Estimated by a model fitted to DFT

At the surrogate r²SCAN+rVV10 level, F-43m InSb(100) grown on P4$_2$/mnm MgSb$_2$O$_6$(100) shows an ideal work of separation of 0.77 J/m^2. At the surrogate r²SCAN+rVV10 level, In(101) on Mo2N(001) (anti-anatase structure) (remark: this method has passed no lab check, and failed one on pairs that react) shows an ideal work of separation of 2.07 J/m^2. According to surrogate r²SCAN+rVV10, P-6m2 ZrTe(10-10) on Fm-3m TbAs(100) has an ideal work of separation of 0.47 J/m^2. According to surrogate r²SCAN+rVV10, Pm-3m ScPd$_3$(111) grown on Fddd TiSi$_2$(010) has an ideal work of separation of 3.32 J/m^2. According to surrogate r²SCAN+rVV10, Fm-3m ScSe(100) grown on Fd-3m Ge(100) (remark: this method failed a lab check: work of separation) has an ideal work of separation of 1.67 J/m^2. At the surrogate r²SCAN+rVV10 level, I4/mmm MoSi$_2$(001) grown on R-3m Bi$_3$Se$_4$(0001) shows an ideal work of separation of 1.51 J/m^2. At the surrogate r²SCAN+rVV10 level, Im-3m Ta(100) on P63/mmc Mg(10-11) shows an ideal work of separation of 2.44 J/m^2. At the surrogate r²SCAN+rVV10 level, P4$_2$/mnm MoO$_2$(001) grown on Fm-3m Rh(111) shows an ideal work of separation of 2.42 J/m^2.